{"compound": "HfNi2B4", "space_group": "Immm", "system": "paired B-on-Ni and Ni-on-B antisites, charge: 0", "method": "ML-r2SCAN", "antisite pair formation energy (nearby sites) [eV]": 2.90}
{"compound": "6H-SiC(000-1)–ZrPd3 interface", "method": "ML-r2SCAN", "γ_int [J/m^2]": 1.54}
{"compound": "P42/mnm TiO2(110) on P-1 CaGe2O5(100)", "method": "ML-r2SCAN+rVV10 with HSE06 band edges", "VBO (TiO2 − CaGe2O5) [eV]": 0.91}
{"compound": "GdAgSi2O6", "space_group": "R32", "system": "(01-18) surface", "method": "ML-r2SCAN", "E_surf [J/m^2]": 0.94}
{"compound": "GaSb0.6875As0.3125/GaP0.5625As0.4375 heterostructure on a (001) Ge substrate", "method": "ML-HSE06 + spin-orbit coupling", "remark": "this method failed a lab check", "CBO (GaAs0.4375P0.5625 − GaAs0.3125Sb0.6875) [eV]": -0.03}
{"compound": "NbVAl2", "space_group": "I4/mmm", "system": "(112) surface", "method": "ML-r2SCAN", "work function Φ [eV]": 4.48}
{"compound": "amorphous Al84Co16 oxide", "method": "ML-r2SCAN", "remark": "a learned potential made the glass", "low-frequency dielectric constant": 9.3}
{"compound": "Ba6Y6Ge4Te6S15", "space_group": "P-1", "method": "ML-HSE06 with spin-orbit coupling where it matters, over all directions", "CBM effective mass [m_0]": 0.63}